Rough figures, taken from calculations and perturbed at random

α-quartz SiO2 in P3221, trigonal, Vac(Si)-H(i) pair
functional: approximate HSE06
pairing energy (E_F at the VBM, isolated defects minus complex): 1.9 eV

ZnO, Vac(Zn)
functional: approximate HSE06
(+/0) thermodynamic transition level above the valence band edge: 0.02 eV

rutile GeO2 in P42/mnm, tetragonal, H(i)-H(i) pair
functional: approximate HSE06
remark: at or just beyond a band edge in HSE06
(2+/0) thermodynamic transition level above the valence band edge: 3.85 eV

polar orthorhombic HfO2 in Pca21, orthorhombic, N(O)-Vac(O) pair
functional: approximate HSE06
remark: N_O–v_O(+6) may not be converged; N_O–v_O(+5) may not be converged; a level of N_O–v_O may be missing
(6+/5+) thermodynamic transition level above the valence band edge: 0.64 eV

monoclinic Ga2O3, Li(Ga)-S(O) pair
functional: approximate HSE06
pairing energy ((Li(Ga)-S(O))^2- from Li(Ga)^2- + S(O)^0, isolated defects minus complex): 0.29 eV

cubic Y2O3 in Ia-3, cubic, Vac(O)-H(i) pair
functional: approximate HSE06
remark: the atom fills the vacancy
pairing energy ((Vac(O)-H(i))^+ from Vac(O)^2+ + H(i)^-, isolated defects minus complex): 2.41 eV

HfZrO4 in Pc, monoclinic, Ga(Hf)-Sc(Hf) pair, an ordered alloy
functional: approximate HSE06
remark: Ga_Hf–Sc_Hf(-4) can rearrange into a lower defect; some electrons of Ga_Hf–Sc_Hf(-4) may be the host's own; the host may rearrange around Ga_Hf–Sc_Hf(-4); some electrons of Ga_Hf(-3) may be the host's own; the host may rearrange around Ga_Hf(-3)
pairing energy ((Ga(Hf)-Sc(Hf))^4- from Ga(Hf)^3- + Sc(Hf)^-, isolated defects minus complex): -0.12 eV

wurtzite GaN in P63mc, Ca on Ga's site next to Sn on Ga's site
functional: approximate HSE06
pairing energy ((Ca(Ga)-Sn(Ga))^0 from Ca(Ga)^- + Sn(Ga)^+, isolated defects minus complex): 0.63 eV

hexagonal La2O3, copper interstitial migration, q=+2, unpaired electrons: 1
functional: approximate r2SCAN
remark: The lowest form's or the saddle's largest moves, in the smaller cell and then in HSE06, add up to over 0.8 Å, so HSE06's value is less sure
migration energy barrier E_m parallel to the (0 0 1) plane: 1.1 eV

β-Si3N4 in P63/m, Si on N's site next to a vacancy of N
functional: approximate HSE06
(2+/+) thermodynamic transition level above the valence band edge: 1.42 eV

monoclinic ZrO2, Vac(O)-H(i) pair
functional: approximate HSE06
(−/2−) thermodynamic transition level below the conduction band edge: 0.1 eV

2H-WS2 in P63/mmc, vacancy of W next to interstitial H
functional: approximate HSE06
pairing energy ((Vac(W)-H(i))^2- from Vac(W)^2- + H(i)^0, isolated defects minus complex): 2.26 eV

corundum (Al2O3), Mg(Al)-Cu(i) pair
functional: approximate HSE06
remark: the host may rearrange around Mg_Al–Cu_i(-2); Mg_Al–Cu_i can rearrange into a lower defect; the host may rearrange around Cu_i(-1)
pairing energy ((Mg(Al)-Cu(i))^2- from Mg(Al)^- + Cu(i)^-, isolated defects minus complex): -0.48 eV

tetragonal rutile SnO2, F(O)-N(O) pair
functional: approximate HSE06
remark: F_O–N_O(+5) may not be converged; the host may rearrange around F_O–N_O(+5)
(5+/+) thermodynamic transition level above the valence band edge: 0.3 eV

diamond-cubic C, gold interstitial migration, q=-1
functional: approximate HSE06
migration barrier for 3D percolation: 7.39 eV

InP, aluminum interstitial migration, q=+3
functional: approximate HSE06
migration barrier for 3D percolation: 1.69 eV

molybdenite (MoS2) in P63/mmc, hexagonal, Se(S)-Vac(Mo) pair
functional: approximate HSE06
remark: Se_S–v_Mo(-3) may not be converged
(2−/3−) thermodynamic transition level above the valence band edge: 1.25 eV

rhombohedral YOF, magnesium interstitial migration, q=+2
functional: approximate HSE06
remark: The lowest form's or the saddle's largest moves, in the smaller cell and then in HSE06, add up to over 0.8 Å, so HSE06's value is less sure
migration barrier for 3D percolation: 2.67 eV

wurtzite AlN in P63mc, Ca on Al's site next to a vacancy of Al
functional: approximate HSE06
remark: the host may rearrange around Ca_Al–v_Al(0); Ca_Al–v_Al can rearrange into a lower defect; v_Al can rearrange into a lower defect
pairing energy ((Ca(Al)-Vac(Al))^0 from Ca(Al)^0 + Vac(Al)^0, isolated defects minus complex): 1.81 eV

Si, Au(Si)-Se(Si) pair
functional: approximate HSE06
pairing energy ((Au(Si)-Se(Si))^- from Au(Si)^- + Se(Si)^0, isolated defects minus complex): 1.47 eV

tetragonal SrTiO3 in I4/mcm, tetragonal, Vac(Ti)-H(i) pair
functional: approximate HSE06
remark: sensitive to the host's soft mode; the perfect host can distort, which the reference lacks; the host may rearrange around v_Ti–H_i(+1)
(+/3−) thermodynamic transition level above the valence band edge: 1.38 eV

4H-SiC, Cl(C)-P(Si) pair
functional: approximate HSE06
pairing energy ((Cl(C)-P(Si))^- from Cl(C)^- + P(Si)^+ + e⁻, isolated defects minus complex): 1.29 eV

ZrSiO4 in I41/amd, tetragonal, Al(Si)-La(Zr) pair
functional: approximate HSE06
remark: Al_Si–La_Zr(+2) can rearrange into a lower defect; the host may rearrange around Al_Si–La_Zr(+2); the host may rearrange around Al_Si–La_Zr(+1)
(2+/+) thermodynamic transition level above the valence band edge: 0.1 eV

InGaZnO4 in P2/m, monoclinic, Mg(Zn)-O(i) pair, an ordered alloy
functional: approximate HSE06
pairing energy (E_F at the VBM, isolated defects minus complex): 0.11 eV